Neural-network predictions for known or invented materials (not first-principles results).

ML-r2SCAN meta-GGA gives intermetallic Y₂RhCo₅ (space group #55) an interband ε2 (0.75 eV) of 39.3.

ML-r2SCAN meta-GGA predicts that the erbium copper silicide ErCuSi₂ (space group #63) has an interband ε2 (0.75 eV) of 51.1.

ML-r2SCAN meta-GGA predicts that intermetallic BaGa₂Ir₂Au₄ (space group #139) has an interband ε2 (0.75 eV) of 28.8.

ML-r2SCAN+rVV10 predicts that La4Bi2N (space group I4/mmm) has an interband ε2 (0.75 eV) of 22.0.